Compound, Method, Remark, Result
"a-S-As-Sb-Se (27 at.% As, 18 at.% Sb and 14 at.% Se, balance S)", ML-DFT-HSE06, a learned potential made the glass, estimated bandgap energy with band tails omitted 2.24 eV
amorphous La52S43Mg5 oxide, ML-DFT-HSE06, a learned potential made the glass, estimated electronic band gap taking tail states into account 5.49 eV